Estimated by a model fitted to DFT

surrogate DFT (r2SCAN) run on 3C-SiC (space group F-43m, no. 216), diffusion of C-site O via C vacancies, charge state 0 finished: migration barrier = 4.09 eV
ML-estimated hybrid DFT (HSE06) run on C (space group Fd-3m), Ni migration by the interstitial mechanism, diamond-cubic, charge +1 finished: migration barrier = 0.39 eV
ML-predicted DFT (r2SCAN) run on zincblende ZnTe (space group F-43m, no. 216), interstitial S (Sᵢ) diffusion, charge state 0 finished: migration barrier = 0.55 eV
surrogate DFT (r2SCAN) run on corundum Al₂O₃ (space group R-3c, no. 167), diffusion of Al-site Nb via Al vacancies, charge state -1 finished: migration barrier = 2.72 eV
ML-DFT (r2SCAN) run on YF3 (space group Pnma), Ni migration by the interstitial mechanism, orthorhombic, charge +3 finished: migration barrier = 1.9 eV
ML-estimated DFT (r2SCAN) run on ZnO (space group P63mc), Zr migration by the interstitial mechanism, wurtzite, charge +2 finished: migration barrier = 1.05 eV
estimated DFT (r2SCAN) run on ordered zincblende SiGe (space group F-43m, no. 216), interstitial Ni (Niᵢ) diffusion, charge state 0 finished: migration barrier = 0.57 eV
ML-DFT (r2SCAN) run on monoclinic ZrO₂ (space group P2₁/c, no. 14), interstitial Ni (Niᵢ) diffusion, charge state +3 finished: migration barrier = 3.34 eV
surrogate DFT (r2SCAN) run on TaN (space group P-6m2), B migration by the vacancy mechanism, WC-type, on Ta's site, paired with a vacancy of Ta finished: migration barrier = 3.01 eV
ML-estimated hybrid DFT (HSE06) run on LiTaO3 (space group R3c), S migration by the interstitial mechanism, rhombohedral, charge -2 finished: migration barrier = 1.19 eV
ML-estimated DFT (r2SCAN) run on Sc2O3 (space group Ia-3), W migration by the interstitial mechanism, bixbyite, charge +2 finished: migration barrier = 2.34 eV
surrogate DFT (r2SCAN) run on zincblende BN (space group F-43m, no. 216), interstitial Co (Coᵢ) diffusion, charge state +1 finished: migration barrier = 1.32 eV
ML-predicted DFT (r2SCAN) run on Si (space group Fd-3m), Ga migration by the interstitial mechanism, diamond-cubic, charge -1 finished: migration barrier = 0.83 eV
ML-estimated hybrid DFT (HSE06) run on bixbyite In₂O₃ (space group Ia-3, no. 206), interstitial C (Cᵢ) diffusion, charge state +4 finished: migration barrier = 1.81 eV
estimated DFT (r2SCAN) run on GaN (space group P63mc), F migration by the interstitial mechanism, wurtzite, charge +1 finished: migration barrier = 1.84 eV
ML-predicted hybrid DFT (HSE06) run on α-quartz GeO₂ (space group P3₁21, no. 152), interstitial W (Wᵢ) diffusion, charge state +1 finished: migration barrier = 1.23 eV
ML-predicted hybrid DFT (HSE06) run on Si2N2O (space group Cmc21), Sn migration by the interstitial mechanism, orthorhombic, charge +2 finished: migration barrier = 0.9 eV